Surrogate-model predictions

surrogate HSE06 run on zinc-blende InP [F-43m], Ga_P-Sn_In pair (remark: shallow levels aren't counted) finished: transition level above valence band (0/-1) = 0.81 eV